A fitted model's guesses for possibly hypothetical materials (not first-principles results)

crystal	space group	system	functional	remark	result
RaSr3SbICl4	R-3m	-	ML-r2SCAN+rVV10	-	predicted electronic band gap 1.97 eV
CrV3MoO12	C2	temperature: 300 K	ML-r2SCAN+U	-	isotope-pure lattice thermal conductivity (LTC) 1.92 W m-1 K-1
Zr2CoAl2	C2/m	neutral zirconium vacancy, Zr-rich growth conditions	ML-DFT (r2SCAN)	-	E_form 3.38 eV
LaAu2PuO2S2	P4mm	-	ML-DFT (r2SCAN)	-	valence-band hole effective mass 5.4 m₀
La	Fd-3m	dilute Ba solute	ML-DFT (r2SCAN)	-	ΔH_sol (elemental solute reference) 0.57 eV
Ir impurity in Al at T = 400 K	-	-	ML-DFT (r2SCAN)	-	grain boundary segregation free energy -0.63 eV
hexagonal Co(0001) on TiO2(101) (P42/mnm)	-	-	ML-r2SCAN+rVV10 with HSE06 band edges	this method failed a lab check	Schottky barrier to the conduction band 0.63 eV
Ti4WRu3	P4/mmm	-	ML-DFT (r2SCAN)	-	predicted electronic band gap 0.00 eV